Estimates for ideal, clean interfaces

Q: What does ML-predicted r2SCAN+rVV10 give for rhombohedral Ni3S2(21-31) deposited on bcc V(100)?
A: The ideal work of separation is 4.12 J m-2.